Surrogate-model predictions

Ta$_\text{Zn}$-V$_\text{O}$ in InGaZnO$_{4}$ (IGZO) [P2/m, monoclinic] (atomically ordered alloy) was studied in ML-estimated HSE06 (remark: shallow levels aren't counted), where its transition level above valence band (+5/+3) equals 1.72 eV.
Te$_\text{O}$-Y$_\text{Ti}$ in rutile (titanium dioxide) was studied in surrogate HSE06, where its binding energy (positive if they attract) (Te_O(+2) + Y_Ti(-1) → Te_O–Y_Ti(+1)) equals 0.27 eV.
Ge$_\text{Si}$-Fe$_\text{i}$ in α-quartz silica [P3$_{2}$21, trigonal] was studied in ML-estimated HSE06, where its binding energy (positive if they attract) (Ge_Si(0) + Fe_i(0) → Ge_Si–Fe_i(0)) equals 0.49 eV.
Al$_\text{Ge}$-Cr$_\text{i}$ in Ge (germanium) was studied in ML-estimated HSE06, where its binding energy (positive if they attract) (Al_Ge(-1) + Cr_i(+1) → Al_Ge–Cr_i(0)) equals 0.58 eV.
Within surrogate HSE06, Be$_\text{La}$-Hf$_\text{Al}$ in rhombohedral LAO [R$\bar{3}$c, rhombohedral] (remark: shallow levels aren't counted) is found to have a transition level above valence band (+1/0) of 0.59 eV.
F$_\text{Si}$-N$_\text{i}$ in Si (silicon) was studied in surrogate HSE06 (remark: shallow levels aren't counted), where its transition level below conduction band (+2/+1) equals 0.89 eV.
Within ML-estimated HSE06, Ga$_\text{S}$-Li$_\text{Zn}$ in sphalerite (zinc sulphide) (remark: shallow levels aren't counted) is found to have a transition level above valence band (0/-1) of 1.59 eV.
Vanadium (V, which isn't a vacancy) on Si's site next to vanadium (V, which isn't a vacancy) on Si's site in 4H-SiC [P63mc] was studied in estimated HSE06, where its binding energy (positive if they attract) (vanadium_Si(-1) + vanadium_Si(-1) → vanadium_Si–vanadium_Si(-2)) equals -0.22 eV.
Ge$_\text{Y}$-P$_\text{O}$ in cubic yttria [Ia$\bar{3}$, cubic] was studied in ML-predicted HSE06, where its binding energy (positive if they attract) (Ge_Y(+1) + P_O(-1) → Ge_Y–P_O(0)) equals 2.18 eV.
Within estimated HSE06, F$_\text{N}$-Ga$_\text{N}$ in zinc-blende boron nitride is found to have a binding energy (positive if they attract) (F_N(+2) + Ga_N(+1) → F_N–Ga_N(+3)) of -0.59 eV.
Within estimated HSE06, N$_\text{Ga}$-Cu$_\text{i}$ in GaN (gallium nitride) is found to have a binding energy (positive if they attract) (N_Ga(+1) + Cu_i(+1) → N_Ga–Cu_i(+2)) of 0.78 eV.
Li$_\text{In}$-Co$_\text{i}$ in CuAu-I ordered InGaAs$_{2}$ [P$\bar{4}$m2, tetragonal] (atomically ordered alloy) was studied in ML-estimated HSE06 (remark: shallow levels aren't counted), where its transition level below conduction band (+1/0) equals 0.54 eV.
Within ML-predicted HSE06, B on Al's site next to O on N's site in wurtzite AlN [P63mc] is found to have a binding energy (positive if they attract) (B_Al(0) + O_N(+1) → B_Al–O_N(+1)) of 0.73 eV.
Within estimated HSE06, La$_\text{Hf}$-S$_\text{O}$ in HfSiO$_{4}$ (hafnium silicate) [I4$_{1}$/amd, tetragonal] is found to have a binding energy (positive if they attract) (between neutral defects) of 1.65 eV.
Within ML-estimated HSE06, C$_\text{O}$-V$_\text{Al}$ in sapphire (aluminum oxide) is found to have a binding energy (positive if they attract) (C_O(+3) + v_Al(0) → C_O–v_Al(+3)) of 7.51 eV.
A N interstitial defect neighboring a vanadium interstitial defect in ZnO (zinc oxide) was studied in ML-predicted HSE06 (remark: shallow levels aren't counted), where its transition level above valence band (+2/+1) equals 1.77 eV.
Mo$_\text{i}$ diffusion in GaSb (gallium antimonide) (charge state +1) was studied in estimated HSE06, where its migration barrier equals 1.13 eV.
B$_\text{Ga}$-Hf$_\text{Ga}$ in GaAs (gallium arsenide) was studied in ML-predicted HSE06, where its binding energy (positive if they attract) (B_Ga(0) + Hf_Ga(+1) → B_Ga–Hf_Ga(+1)) equals 0.03 eV.
Te$_\text{O}$-Y$_\text{Zr}$ in HfZrO$_{4}$ (HZO) [Pc, monoclinic] (atomically ordered alloy) was studied in ML-estimated HSE06, where its binding energy (positive if they attract) (Te_O(+6) + Y_Zr(-1) → Te_O–Y_Zr(+5)) equals 1.29 eV.
Within ML-r2SCAN, Cd$_\text{i}$ diffusion in GaP (gallium phosphide) (charge state +2) is found to have a migration barrier of 0.69 eV.
Within ML-HSE06, interstitial Cr next to interstitial Ga in beta-Ga2O3 [C2/m] is found to have a binding energy (positive if they attract) (Cr_i(0) + Ga_i(+1) → Cr_i–Ga_i(+1)) of 0.84 eV.
Migration of the I$_\text{O}$–V$_\text{O}$ pair in monoclinic hafnia [P2$_{1}$/c, monoclinic] (charge state +1) was studied in ML-estimated r2SCAN, where its migration barrier equals 3.11 eV.
A Mg-on-W substitution neighboring a vanadium interstitial defect in 2H-tungsten disulfide was studied in surrogate HSE06, where its binding energy (positive if they attract) (between neutral defects) equals 3.6 eV.
Within ML-predicted HSE06, Si$_\text{Sn}$-Si$_\text{Sn}$ in rutile tin dioxide [P4$_{2}$/mnm, tetragonal] (remark: shallow levels aren't counted) is found to have a transition level above valence band (+2/+1) of 0.3 eV.